A fitted model's guesses for real and hypothetical materials:

ML-r2SCAN meta-GGA gives amorphous WPSiOx (W:P:Si = 76:13:11) (remark: a learned potential made the glass) a static dielectric constant ε0 of 9.5.

ML-DFT (PBEsol) gives calcium ruthenium trioxide (CaRuO₃) (Pnma, No. 62) a room-temperature resistivity of 56 μΩ-cm.

an ML model of a learned potential predicts that amorphous As–S (56 at.% As and 44 at.% S) has a density ρ of 3.37 g/cm3.

ML-r2SCAN with HSE06 band edges predicts that Mg on In's site in ZnInAlO4 (Cmcm) (remark: further charges may be stable) has a (0/-) defect level above the top of the valence band of 1.28 eV.

ML-r2SCAN+rVV10 predicts that cubic ZnS(100) on a TiAlN₂(001) [rock salt (100)] substrate (remark: this method failed a lab check) has an ideal work of separation of 1.59 J/m2.

ML-r2SCAN with HSE06 band edges predicts that a film of VP₄ on Ga₂AsSb(110) (remark: this method failed a lab check) has a φBn of 0.15 eV.

ML-r2SCAN with HSE06 band edges predicts that Cr on Zn's site in ZnGa2S4 (I-4) (in the growth that favours it most) (remark: further charges may be stable) has a defect formation energy E^f for a mid-gap Fermi level of 0.92 eV.

ML-r2SCAN+rVV10 gives Cu and Cd on each other's sites in Cu₂CdSnTe₃Se (Cm, No. 8) (charge: 0) a total energy change on exchanging the positions of two nearby atoms of 0.14 eV.

ML-r2SCAN+U gives α-MnC₂O₄·2H₂O a shear modulus G of 14.1 GPa.

ML-r2SCAN meta-GGA gives crystalline NbScN2 on amorphous Al2O3 with 4.5 O/nm² between them (remark: a learned potential made the glass) an unrelaxed work of separation of 4.18 J/m2.

ML-r2SCAN meta-GGA gives CaPt₄In₆ (P6̄m2, No. 187) a plasma frequency ωp of 4.97 eV.

ML-r2SCAN meta-GGA predicts that W and Se on each other's sites in W₃Se₄ (R3̄, No. 148) (charge: 0) has a total energy change on exchanging the positions of two nearby atoms of 6.16 eV.

ML-DFT (PBEsol) gives a neutral N vacancy defect in lithium zirconium nitride (Li₂ZrN₂) (P6₃/mmc, No. 194) (N-rich) an E_f of 3.79 eV.

ML-r2SCAN+rVV10 predicts that Cmcm SnSe(010) on Pnma Sb2Se3(100) (remark: this method failed a lab check) has an ideal work of separation of 0.32 J/m2.

ML-r2SCAN meta-GGA gives a film of LaC₂ on Ge(111) an interface energy per unit area of -0.25 J/m2.

ML-r2SCAN meta-GGA predicts that Mg₂PdPt (102) (P2₁, No. 4) has a r²SCAN ΔE_ads(H) of -0.58 eV.

ML-r2SCAN+rVV10 gives bilayer V2PdSe6 (remark: this method failed a lab check) a W_sep of 0.378 J/m2.

ML-r2SCAN meta-GGA gives crystalline Zr₃TaC₄/a-HfO₂ (remark: a learned potential made the glass) an unrelaxed work of separation of 1.77 J/m2.

ML-r2SCAN meta-GGA gives GdAl₃GeN₂ (101̄1) (P3̄, No. 147) a work function φ of 3.42 eV.

ML-r2SCAN meta-GGA predicts that a dilute Ti solute in W (Pm-3n) has a solution enthalpy referenced to the pure solute element of -0.39 eV.

ML-r2SCAN+rVV10 gives amorphous In–Si–Te (36 at.% In, 17 at.% Si and 47 at.% Te) (remark: a learned potential made the glass) a formation energy per atom of -0.17 eV per atom.

ML-r2SCAN+rVV10 predicts that Ba₃Tm₆Hf₄Te₁₂S₁₀ (P1̄, No. 2) (remark: without LO-TO splitting) has an ω_max(Γ) of 371 cm^-1.

ML-r2SCAN+rVV10 predicts that Ga₂SbP (110) (Cmmm, No. 65) has a valence band maximum below the vacuum level of 4.91 eV.

ML-r2SCAN meta-GGA gives the (001) surface of Ir16Si15Sb (Cm) a specific surface energy of 1.53 J/m2.